These calculated values have been blurred a little, so none is exact.

Within the approximate HSE approximation, the complex binding energy (neutral pair from neutral constituents, > 0 is attractive) for the germanium-oxygen pair (Ge_{Si}–Oᵢ) in beta-Si₃N₄ takes the value about 0.1 eV.
Note on In0.375Al0.5Ga0.125N/GaN on GaN(10−10): CBO (second layer relative to the first layer) with approximate HSE06 + spin-orbit coupling is about 0.50 eV.
The migration barrier for 3D diffusion obtained with approximate r²SCAN for v_{Ta}-mediated Nb_{Ta} diffusion in bcc Ta is 0.87 eV.
With approximate PBE0, the charge-state transition level (2-/3-) referenced to the VBM for the aluminum-tantalum pair (Al_{Hf}–Ta_{Hf}) in polar orthorhombic HfO₂ (Pca2₁, No. 29) (remark: some electrons of Al_Hf–Ta_Hf(-3) may be the host's own) is 5.8 eV.
With exchange and correlation described by approximate HSE06 + spin-orbit coupling, the CBO (second layer relative to the first layer) for InAs0.5625Sb0.4375/InAs on InP0.4375Sb0.5625(001) (remark: a layer has next to no gap) is -0.36 eV.
Within the approximate HSE approximation, the VBO (Al₀.₂₅Ga₀.₇₅As relative to GaAs) for the Al₀.₂₅Ga₀.₇₅As/GaAs(001) heterojunction takes the value about -0.1 eV.
Method: approximate HSE; property: charge-state transition level (4+/2+) referenced to the VBM; structure: Hf on Zr's site next to N on O's site in monoclinic ZrO2 (P21/c); value: 1.6 eV.
For the CBO (second layer relative to the first layer) of the Hg₀.₅₆₂₅Cd₀.₄₃₇₅S/Zn₀.₄₃₇₅Mg₀.₅₆₂₅Se heterojunction (substrate: InP(110)), approximate HSE06 + spin-orbit coupling yields 1.7 eV.
Going by approximate HSE, the highest transition-state energy among solute hops for Se migration by the vacancy mechanism in SiC (F-43m, 3C, on Si's site, paired with a vacancy of Si, charge 0, unpaired electrons: 2) (remark: In r2SCAN the search met a form with two or more host atoms on other elements' sites, 1.6 eV under the path's top) should be about 0.4 eV.
For the diffusion activation energy Q of v_{Au}-mediated Al_{Au} diffusion in fcc Au, approximate r²SCAN yields 0.3 eV.
With approximate r²SCAN, the CBO (In₀.₅Al₀.₅As relative to In₀.₅Ga₀.₅As) for the In₀.₅Al₀.₅As/In₀.₅Ga₀.₅As(001) heterojunction is about 0.68 eV.
As for the silicon-oxygen pair (Si_{Ga}–Oᵢ) in β-Ga₂O₃ (C2/m, No. 12), the metastable charge-state transition level (1+/0) under the CBM with approximate HSE comes out at about 1.10 eV.
Next is tin hopping between interstitial positions in zinc-blende ZnTe (q=0), where approximate r²SCAN puts the migration barrier for 3D diffusion at 0.4 eV.
Turning to the Hg₀.₁₂₅Mg₀.₈₇₅S/magnesium sulfide heterojunction (substrate: GaAs(001)), the approximate HSE06 + spin-orbit coupling VBO (first layer relative to the second layer) amounts to about 0.49 eV.
